In place of calculations or measurements, all entries below give a machine-learned model's estimate of what the named method would yield. Some random noise has been added.

The entry for the Zn-on-Si substitution at the SiGe3 (001) face beneath a layer of amorphous ZrO1.71N0.19 (remark: an idealized interface; a learned potential made the glass) records the surrogate r2SCAN minimum segregation energy (interface minus semiconductor interior, at the most favourable site) as -1.0 eV.
Estimated dopant segregation energy for the Ir (fcc)/Si (110) interface with Te substituting for Si (remark: an idealized interface) (surrogate r2SCAN): -1.18 eV.
Applied to substitutional P on the Si site in the interfacial region of CaAl2 (relaxed from COD 1010450)/Si (001) (remark: an idealized interface), surrogate r2SCAN gives the interface segregation energy (referenced to the dopant inside the semiconductor, negative if the best interface site attracts it) as about -1.1 eV.
[surrogate r2SCAN] The segregation energy (energy change on moving the dopant from inside the semiconductor to its most stable interface site) for S on a host lattice site at the boundary between Ge (001) and a film of NiGa (remark: an idealized interface) is about -2.4 eV.
The surrogate r2SCAN functional places the segregation energy for one O atom in an interstitial position sitting between the Pb film and the Si (111) surface (remark: an idealized interface) at -0.3 eV.
Modelling interstitial S at the interface of HfGe on Si (001) (remark: an idealized interface) with surrogate r2SCAN, one finds that the dopant segregation energy (positive if the dopant prefers the semiconductor interior to every interface site) is -2.3 eV.
The value we adopt for the surrogate r2SCAN segregation energy (best interface site versus semiconductor bulk, negative values favour pile-up) of a substitutional Ga atom at the Si (111) face beneath a layer of NbAu2 (remark: an idealized interface) is about -0.7 eV.
The value we adopt for the surrogate r2SCAN solute segregation energy (energy with the dopant at its preferred interface site less that with it in the semiconductor) of the O interstitial in the interfacial region of Mo3Ge/Si (111) (remark: an idealized interface) is about -0.05 eV.
Note that the surrogate r2SCAN best-site segregation energy (interface minus semiconductor interior) for a single C atom replacing Si where ScPd3 meets Si (001) (remark: an idealized interface) is about -0.5 eV.
Q: What is the surrogate r2SCAN solute segregation energy (energy with the dopant at its preferred interface site less that with it in the semiconductor) for Hf5Ge3 on Si (001) with Sn on a host lattice site at the interface (remark: an idealized interface)? A: about -0.9 eV.
The surrogate r2SCAN prediction for the segregation energy (best interface site versus semiconductor bulk, negative values favour pile-up) of substitutional C at the RhSi (FeSi type)/SiGe (001) interface (remark: an idealized interface) is -0.9 eV.
The predicted interfacial segregation energy for N at an interstitial site in the interfacial region of PtGe/Si (111) (remark: an idealized interface), using surrogate r2SCAN, is about -0.6 eV.
For an extra Cl atom between lattice sites at the plane of contact between NbO and Ge (111) (remark: an idealized interface), the surrogate r2SCAN segregation energy (energy change on moving the dopant from inside the semiconductor to its most stable interface site) is -3.77 eV.
Surrogate r2SCAN puts the segregation energy per dopant atom for interstitial C at the interface between ZrSi (FeB type) and Si (110) (remark: an idealized interface) at about -2.5 eV.
In this work, the minimum segregation energy (interface minus semiconductor interior, at the most favourable site) for substitutional Bi on the Si site at an interface site in the amorphous Hf0.7Ga0.3O1.85/SiGe3 (001) stack (remark: an idealized interface; a learned potential made the glass) at the surrogate r2SCAN level is -0.7 eV.
Surrogate r2SCAN puts the dopant segregation energy (best interface site relative to the semiconductor interior, negative if the interface is preferred) for a single Ta interstitial at an interface site in the LaRh2/SiGe (001) stack (remark: an idealized interface) at -2.1 eV.
Here the best-site segregation energy for a single Ag interstitial at the plane of contact between TiPt3 (relaxed from COD 1539263) and Ge (001) (remark: an idealized interface) is given by surrogate r2SCAN as about -1.4 eV.
Question: For S substituting for Si at the boundary between Si (001) and a film of ScP (remark: an idealized interface), what is the bulk-to-interface segregation energy in surrogate r2SCAN? Answer: -1.6 eV.
